According to ML-r2SCAN meta-GGA, the cadmium selenide (0001)/rhodium monoarsenide interface has an interfacial energy per unit area (γ$_{int}$) of 0.83 J m-2. At the ML-r2SCAN meta-GGA level, tetragonal La$_5$Co$_2$Si in I4/mcm, #140 shows a formation enthalpy of -0.17 eV/atom. According to ML-r2SCAN and PBEsol+U, rhombohedral BiSb$_3$Se$_6$ in R3m, #160 has an ε(0) of 123. According to ML-r2SCAN with HSE06 band edges, a La-for-Ca substitution in rhombohedral tricalcium divanadate in R$\bar{3}$m, #166 (in the growth that favours it most) (remark: further charges may be stable) has a defect formation energy with E$_F$ halfway between the VBM and CBM of -0.77 eV. According to ML-r2SCAN meta-GGA, orthorhombic TaIrSe$_4$ in Pmn2$_1$, #31 (at 300 K) has a κ$_L$ (isotopically pure) of 10.0 W/m·K. According to an ML model of the study of a defect (r2SCAN, against HSE06's band edges), a Sn-for-Si substitution in tetragonal BeCdSi$_2$As$_4$ in I$\bar{4}$, #82 (remark: further charges may be stable) has an E$_{form}$ (mid-gap Fermi level, growth conditions favoring the defect) of 0.14 eV. At the ML-r2SCAN with HSE06's shift level, melt-quenched amorphous Sb$_{55}$Se$_{37}$Te$_8$ (remark: a learned potential made the glass; this method failed a lab check) shows a predicted optical band gap E$_g$ from the Tauc plot of 0.61 eV. According to ML-RPBE, the (010) surface of Cu3AgBe2 in Imm2, orthorhombic has an energy of hydrogen adsorption with the revised Perdew–Burke–Ernzerhof (RPBE) functional of -0.13 eV. According to ML-r2SCAN+rVV10, ε-GaSe(0001) on a cubic copper niobium sulfide (100) substrate (remark: this method failed a lab check) has a work of separation W$_{sep}$ of 0.50 J m-2. At the ML-HSE06 hybrid DFT level, a Ce-for-Ti substitution in triclinic Be$_4$TiN$_4$ in P$\bar{1}$, #2 (remark: further charges may be stable) shows an ε(+1/0) − E$_v$ of 0.51 eV. According to ML-r2SCAN meta-GGA, monoclinic Ba$_2$URe$_2$O$_{12}$ in C2/c, #15 (temperature: 300) has a κ$_L$ (avg., isotopically pure, 300 K, r2SCAN-BTE) of 0.94 W/m·K. According to ML-r2SCAN meta-GGA, trigonal Ru$_2$HgSb in P$\bar{3}$m1, #164 has an incompressibility of 79 GPa. At the ML-HSE06 hybrid DFT level, cubic cesium lithium yttrium bromide in Fm$\bar{3}$m, #225 shows a predicted band-gap energy of 5.35 eV. According to ML-r2SCAN meta-GGA, tetragonal Ba$_2$LaMg (1 0 1) in P4mm, #99 has a work function φ of 2.56 eV. At the ML model of a learned potential level, melt-quenched amorphous Te$_{85}$Sb$_8$Si$_7$ shows a mass density ρ$_m$ of 5.61 g/cm³. At the ML-r2SCAN+rVV10 level, Ti13Ni2 in P-1 shows an elastic shear modulus of 44.3 GPa.